Values estimated by a neural network for known or invented materials (not calculations):

Crystal, Space group, Theory, Remark, Result
Pd(001)/InTaO4(010) interface, -, ML-r2SCAN+rVV10, this method failed a lab check, interfacial cleavage energy 1.4 J/m2
Sm3Al5Zn7Pd9, F-43m, ML-r²SCAN, -, compression modulus 120 GPa